Compound; Space group; Case; Method; Remark; Result
amorphous zirconia with a crystalline Ti3HfN4 metal gate; -; -; ML-r2SCAN; "a learned potential made the glass; this method failed a lab check"; effective metal work function 3.60 eV
Ba9CaAgP4; #69; -; ML-r2SCAN+rVV10; without LO-TO splitting; ω_max(Γ) 216 1/cm
monolayer α-In2Se3 (tetrahedral In down) on Ti2CCl2; -; -; ML-r2SCAN+rVV10; -; work per unit area to rigidly separate the interface 0.22 J m-2
1L-Bi2Te3/niobium nitride (100) interface; -; -; ML-r2SCAN+rVV10 with HSE06 band edges; this method failed a lab check; n-type barrier height -0.89 eV
amorphous As32Pb10Te58; -; -; ML-r2SCAN with HSE06's shift; "a learned potential made the glass; this method failed a lab check"; predicted optical gap E_opt from Tauc extrapolation 0.64 eV
O-terminated diamond(110) with an iron overlayer; -; -; ML-r2SCAN; -; interfacial energy γ 1.85 J m-2
amorphous silica with a crystalline Mo3ZrN4 metal gate; -; -; ML-r2SCAN; a learned potential made the glass; unrelaxed Wad 1.07 J m-2
(001) La6Ir2TeAg3 surface; #12; -; ML-r2SCAN+rVV10; -; WF 3.34 eV
amorphous In21Hf15.8O63.2; -; -; ML-r2SCAN+rVV10; a learned potential made the glass; Young's modulus of elasticity 121 GPa
(100) Mg4Zn2O surface; #227; -; ML-r2SCAN+rVV10; -; surface formation energy 1.01 J m-2
TiVTe2O6; #146; -; ML-r2SCAN+U; -; formation energy per atom -1.95 eV/atom
amorphous zirconia with a LaNi metal gate; -; -; ML-r2SCAN; a learned potential made the glass; unrelaxed Wad 3.38 J m-2
(001) MgNbO3 surface; #14; from the bulk band edges; ML-HSE06; -; IP 4.09 eV
AlSb0.25P0.75/In0.75Al0.25As0.75P0.25 heterojunction, coherently strained to (001)-oriented AlAs; -; -; ML-HSE06 + SOC; this method failed a lab check; valence band offset (AlP0.75Sb0.25 relative to In0.75Al0.25As0.75P0.25) -0.29 eV
A15 molybdenum; -; isolated Ag solute atom; ML-r2SCAN; -; solution energy relative to the elemental solute 1.60 eV
CuMn3(PO4)4; #6; -; ML-r2SCAN+U; -; bulk modulus K 57 GPa